At the ML-r²SCAN level, Ta2Pd3S8 [Pbam, no. 55] shows a total (electronic + ionic) dielectric constant of 12.7.

According to ML-r²SCAN, the (101) Mg5Pt4P surface [C2/m, no. 12] has a work function φ of 4.12 eV.

At the ML-r2SCAN+U level, the (310) GdYNb2O8 surface [I-4m2, no. 119] shows an E_surf of 0.90 J m⁻².

According to ML-r2SCAN with HSE06 band edges, a nitrogen-on-selenium substitution (NSe) in AuAlSe2 [Ibam, no. 72] (remark: further charges may be stable) has an ε(0/-1) − Ev of 0.31 eV.

According to ML-r²SCAN, Y3Ag2Zn4 [C2/m, no. 12] has a shear modulus μ of 31.3 GPa.

At the ML-HSE06 + spin-orbit coupling level, the junction between Al0.625Ga0.375As0.375Sb0.625 and Ga0.5In0.5P grown on InP(001) (remark: this method failed a lab check) shows a CBO (second layer − the first layer) of -0.53 eV.

According to ML-r²SCAN, the (110) DyCuZnAl2 surface [I4mm, no. 107] has an E_surf of 1.52 J m⁻².

According to ML-r2SCAN+U, NaCoF4 [P21/c] has a bulk modulus of 53 GPa.